Estimated by a model fitted to DFT

I4/mmm NbPd3(101) on Fm-3m Li2Te(111); estimated r2SCAN+rVV10 (remark: this method failed a lab check: work of separation); ideal work of separation (W$_{sep}$) 1.29 J/m^2
orthorhombic ZrPtGe (001)/orthorhombic PtGe$_2$ (101); estimated r2SCAN+rVV10; ideal work of separation (W$_{sep}$) 2.41 J/m^2
TeO$_2$ (101) with a NiAl (110) overlayer; estimated r2SCAN+rVV10 (remark: this method failed a lab check: a work of adhesion's change between two substrates); separation work 0.88 J/m^2
hexagonal LaZn$_5$ (10$\bar{1}$0)/orthorhombic Ru$_4$Si$_3$ (010); estimated r2SCAN+rVV10; ideal work of separation (W$_{sep}$) 2.78 J/m^2
I4/mcm Co2B(110) on R3m Sb2TeSe2(0001); estimated r2SCAN+rVV10 (remark: this method failed a lab check: work of separation); ideal work of separation (W$_{sep}$) 2.06 J/m^2
orthorhombic CaSO$_4$ (100)/orthorhombic BaZnOS (110); estimated r2SCAN+rVV10; ideal work of separation (W$_{sep}$) 0.64 J/m^2
orthorhombic Ir$_3$Si$_4$ (100)/orthorhombic FeAl$_3$Si$_2$ (100); estimated r2SCAN+rVV10; ideal work of separation (W$_{sep}$) 3 J/m^2
P-62m TaN(10-10) on P4/nmm BiOBr(001); estimated r2SCAN+rVV10 (remark: this method failed a lab check: work of separation); ideal work of separation (W$_{sep}$) 0.87 J/m^2
hexagonal FeSn (0001)/NaCl-type InTe (111); estimated r2SCAN+rVV10; ideal work of separation (W$_{sep}$) 1.24 J/m^2
P63/mmc NiSb(10-10) on Cmcm AgCuS(001); estimated r2SCAN+rVV10 (remark: this method failed a lab check: work of separation); ideal work of separation (W$_{sep}$) 1.34 J/m^2
cubic Ag$_2$O (110)/rhombohedral NaBiO$_3$ (0001); estimated r2SCAN+rVV10; ideal work of separation (W$_{sep}$) 0.91 J/m^2
cubic HfRu (111)/orthorhombic CoGe$_2$ (111); estimated r2SCAN+rVV10; ideal work of separation (W$_{sep}$) 3.87 J/m^2
orthorhombic ScSi (001)/cubic Ca (111); estimated r2SCAN+rVV10; ideal work of separation (W$_{sep}$) 1.59 J/m^2
monoclinic PrCuS₂(001)/tetragonal CaCrO₄(100); estimated r2SCAN+rVV10; ideal work of separation (W$_{sep}$) 0.72 J/m^2
hexagonal Re (0001)/cubic ZnSe (111)B; estimated r2SCAN+rVV10 (remark: this method failed a lab check: work of separation); ideal work of separation (W$_{sep}$) 1.88 J/m^2
tetragonal MoO$_2$ (100)/cubic La (100); estimated r2SCAN+rVV10; ideal work of separation (W$_{sep}$) 2.98 J/m^2
Ti-terminated TiB$_2$ (0001) with a Ca (111) overlayer; estimated r2SCAN+rVV10 (remark: this method has passed no lab check, and failed one on pairs that react); separation work 2.21 J/m^2
MgCu2-type NdPt$_2$ (110)/cubic Cu$_3$NbS$_4$ (110); estimated r2SCAN+rVV10 (remark: this method failed a lab check: work of separation); ideal work of separation (W$_{sep}$) 1.77 J/m^2
orthorhombic Cu$_2$SnTe$_3$ (010)/cubic HfC (100); estimated r2SCAN+rVV10; ideal work of separation (W$_{sep}$) 0.85 J/m^2
tetragonal LaOF (001)/cubic GeTe (110); estimated r2SCAN+rVV10; ideal work of separation (W$_{sep}$) 0.45 J/m^2
cubic LaPd$_3$ (111)/trigonal Co$_2$AlSi$_2$ (0001); estimated r2SCAN+rVV10; ideal work of separation (W$_{sep}$) 2.95 J/m^2
hexagonal MoP (0001)/rhombohedral NaYS$_2$ (10$\bar{1}$4); estimated r2SCAN+rVV10 (remark: this method failed a lab check: work of separation); ideal work of separation (W$_{sep}$) 1.71 J/m^2
tetragonal MoSi$_2$ (101)/cubic PbS (100); estimated r2SCAN+rVV10 (remark: this method failed a lab check: work of separation); ideal work of separation (W$_{sep}$) 1.3 J/m^2
P-4m2 CdZnTe2(100) [zincblende (110)] on Fd-3m Ge(110); estimated r2SCAN+rVV10; ideal work of separation (W$_{sep}$) 0.97 J/m^2
hexagonal Tc (0001)/orthorhombic Nb$_3$B$_4$ (001); estimated r2SCAN+rVV10; ideal work of separation (W$_{sep}$) 4.91 J/m^2
anatase-structured TiO$_2$ (101) with an Y (0001) overlayer; estimated r2SCAN+rVV10 (remark: this method failed a lab check: a work of adhesion's change between two substrates); separation work 2.85 J/m^2
face-centered cubic Pb (100)/tetragonal TaAs (001); estimated r2SCAN+rVV10; ideal work of separation (W$_{sep}$) 2.6 J/m^2
face-centered cubic Pt (100)/hexagonal perovskite Ba$_5$Nb$_4$O$_{15}$ (0001); estimated r2SCAN+rVV10 (remark: this method failed a lab check: work of separation); ideal work of separation (W$_{sep}$) 0.72 J/m^2
orthorhombic VB (010)/γ-Ni (100); estimated r2SCAN+rVV10; ideal work of separation (W$_{sep}$) 5.57 J/m^2
Fd-3m LiGa(110) on Fm-3m ScB12(110); estimated r2SCAN+rVV10; ideal work of separation (W$_{sep}$) 2.74 J/m^2
monoclinic TiS$_3$ (10$\bar{1}$)/rhombohedral YOF (0001); estimated r2SCAN+rVV10; ideal work of separation (W$_{sep}$) 0.32 J/m^2
NiGe (210) with a Tl (0001) overlayer; estimated r2SCAN+rVV10 (remark: this method has passed no lab check, and failed one on pairs that react); separation work 1.35 J/m^2